* MnRuPtAl (F$\bar{4}$3m): ML-DFT-r2SCAN formation energy -0.73 eV per atom